Please note that all values here are machine-learned estimates of the indicated method's results, not actual calculations or measurements. Some random noise has been added.

We report the estimated HSE06 defect-pair binding energy (all species neutral, positive for attraction) for SiGe (F-43m) containing an interstitial Cu atom and C occupying one Ge site as nearest neighbours as 0.22 eV.
In the estimated HSE06 description of the 1NN complex of an empty O lattice site with As occupying one O site in α-Al2O3 (remark: all defects neutral), the binding energy is about 3.98 eV.
What does estimated r2SCAN give for the minimum segregation energy (interface minus semiconductor interior, at the most favourable site) of a single N atom replacing Si at an interface site in the Sr5Ge3/Si(110) stack (remark: an idealized interface)? -4.4 eV.
Going by estimated r2SCAN, the interfacial segregation energy for the In-on-Ge substitution at the interface of Ge(110) with an overlayer of ZrGe (FeB type) (remark: an idealized interface) should be -0.67 eV.
We consider an extra Fe atom between lattice sites at the boundary between Si(001) and a film of TaB2 (remark: an idealized interface), for which the estimated r2SCAN dopant segregation energy (positive if the dopant prefers the semiconductor interior to every interface site) is -2.6 eV.
What does estimated HSE06 give for the pair binding energy (neutral charge states, negative if unbound) of the Ta_i defect directly beside Li at a site normally held by Ge in Ge? 2.3 eV.
For B at a site normally held by Si at the buried interface of SrSi-covered SiGe(110) (remark: an idealized interface), the dopant segregation energy (best interface site relative to the semiconductor interior, negative if the interface is preferred) expected from estimated r2SCAN is -0.7 eV.
In the estimated HSE06 description of the Fe_i defect and the Bi-on-Ge substitution side by side in SiGe (F-43m), the defect binding energy (pair and separate parts all uncharged, positive means bound) is 0.3 eV.
Based on estimated r2SCAN, the relaxed separation work (lower of the values for leaving the impurity on the film or on the substrate) for Cu3Au(111) in contact with rutile-type TiO2(110) across an interface containing 12.5 atoms of S per square nanometre (remark: not checked against measurements) is estimated at 0.26 J/m2.
Result for the In_Si substitutional defect at the buried interface of PdAs2 (relaxed from COD 9012346)-covered Si(001) (remark: an idealized interface), estimated r2SCAN level, interface segregation energy (referenced to the dopant inside the semiconductor, negative if the best interface site attracts it): -1.6 eV.
Our estimated HSE06 estimate of the neutral binding energy (referenced to the two isolated neutral defects, positive if pairing is favoured) for a defect pair in bixbyite In2O3 with Te occupying one O site next to the S-on-O substitution is -0.17 eV.
